Rough figures, taken from calculations and perturbed at random.

This section concerns the La3Ru/a-ZrO2 interface (remark: a learned potential made the glass), whose unrelaxed work of separation in approximate r2SCAN is about 3.54 J/m^2.
Result for Hf on La's site next to Zr on La's site in hexagonal La2O3 (P-3m1), approximate PBE0 level, metastable (2+/+) CTL above the VBM: 5.3 eV.
The predicted 3D migration barrier for the vanadium–vacancy pair moving on the ruthenium sublattice in hcp Ru, using approximate r2SCAN, is 1.93 eV.
In the approximate HSE06 description of a lanthanum atom occupying a hafnium lattice site paired with a tantalum atom occupying a hafnium lattice site in ordered Hf0.5Zr0.5O2 (Pc, No. 7, ordered alloy) (remark: some electrons of La_Hf–Ta_Hf(-3) may be the host's own; some electrons of La_Hf–Ta_Hf(-4) may be the host's own), the (3-/4-) CTL above the VBM is about 5.5 eV.
This section concerns a nitrogen atom occupying an oxygen lattice site paired with hydrogen in an interstitial position in zincite (ZnO), whose binding energy Eb for N_O^0 + H_i^+ -> (N_O-H_i)^+ (isolated defects minus complex) in approximate r2SCAN is about 0.41 eV.
For a-Ti0.50Si0.50/Si contact sample #3 with Si-site Ga in the film (site #1, neighbors 4 × Ti, 3 × Si), approximate r2SCAN (Ansatz, on VASP's structure) gives the E_seg (bulk → site) as -1.0 eV.
The approximate r2SCAN functional places the segregation energy at the most favorable site for Co alloyed with Cd (T = 700 K) at -1.2 eV.
The approximate PBE0 value of the (0/-) CTL above the VBM for an yttrium atom occupying an aluminum lattice site paired with a zirconium atom occupying an aluminum lattice site in α-Al2O3 (R-3c, No. 167) is about 6.91 eV.
For reference, the approximate r2SCAN Ea for diffusion for Nb migration by the vacancy mechanism in W (Im-3m, bcc, on W's site, paired with a vacancy of W) is 5.95 eV.
